Machine-learning estimates, not calculations

| Formula | Space group | Case | Functional | Migration barrier [eV] |
|---|---|---|---|---|
| ZnO | P63mc | Si migration by the vacancy mechanism, wurtzite, on Zn's site, paired with a vacancy of Zn, charge -2 | estimated r2SCAN | 1.92 |
| GaP (gallium phosphide) | - | arsenic–vacancy pair moving on the phosphorus sublattice, q = +3 | ML-predicted r2SCAN | 2.33 |
| zircon-type hafnium silicate | - | Nb_i diffusion, q = +5 | ML-r2SCAN | 1.22 |
| hcp titanium | - | scandium–vacancy pair moving on the titanium sublattice | ML-estimated r2SCAN | 0.71 |
| diamond-cubic carbon | - | chromium–vacancy pair moving on the carbon sublattice, q = -1 | ML-predicted r2SCAN | 7.77 |
| tetragonal strontium titanate | - | Ni_i diffusion, q = +2 | estimated HSE06 | 1.86 |
| rock-salt zirconium nitride | - | sulfur–vacancy pair moving on the zirconium sublattice | surrogate r2SCAN | 4.18 |
| ZnTe (zinc telluride) | - | P_i diffusion, q = +1 | ML-estimated r2SCAN | 0.56 |
| GaSb (gallium antimonide) | - | strontium–vacancy pair moving on the gallium sublattice, q = +2 | ML-predicted r2SCAN | 1.99 |
| AlN (aluminum nitride) | - | interstitial vanadium diffusion, q = 0 | surrogate HSE06 | 1.93 |
| CdTe (cadmium telluride) | - | scandium–vacancy pair moving on the cadmium sublattice, q = -1 | ML-predicted HSE06 | 1.5 |
| 4H-silicon carbide | - | Mn_i diffusion, q = +1 | ML-estimated r2SCAN | 3.29 |
| BN | F-43m | Sr migration by the vacancy mechanism, zinc-blende, on B's site, paired with a vacancy of B, charge -4 | estimated HSE06 | 3.59 |
| Al2O3 | C2/m | P migration by the vacancy mechanism, θ-phase, on O's site, paired with a vacancy of O, charge +3 | ML-estimated HSE06 | 2.47 |
| ordered ferroelectric HZO | - | Re_i diffusion, q = +2 | ML-estimated r2SCAN | 2.31 |
| zinc-blende ZnS | - | tellurium–vacancy pair moving on the sulfur sublattice, q = +2 | estimated r2SCAN | 1.95 |